Estimated by a model fitted to DFT

Within ML-predicted r2SCAN+rVV10, Sn(100) on CaWO4(001) (scheelite structure) (remark: this method failed a lab check: a work of adhesion's change between two substrates) is found to have a separation work of 0.32 J m⁻².
orthorhombic ZrTe5(010)/tetragonal Ca4As2O(101) was studied in ML-predicted r2SCAN+rVV10 (remark: this method failed a lab check: work of separation), where its ideal work of separation (W_sep) equals 0.59 J m⁻².
Within ML-predicted r2SCAN+rVV10, cubic PtIn2(111)/hexagonal SrAgP(0001) (remark: this method failed a lab check: work of separation) is found to have an ideal work of separation (W_sep) of 1.23 J m⁻².
cubic SrSe(100)/4H SiC(0001)A was studied in ML-predicted r2SCAN+rVV10, where its ideal work of separation (W_sep) equals 0.86 J m⁻².